ML-r²SCAN gives tetragonal SrMnSn (P4/nmm) an absorptive part ε2 of the complex permittivity for 633 nm light of 19.3. ML-r²SCAN gives MgTi2Sn (P4/mmm) a daylight transmittance of a 10 nm film of 26.5 %. ML-r²SCAN predicts that tetragonal CaRhCoSn2 (P4/nmm) has an interband contribution to ε2 at 0.5 eV of 60. ML-r²SCAN gives rhombohedral Y2TiNi6Os3B6 (R-3m) a highest magnetic moment on any atom of 0.299 μB.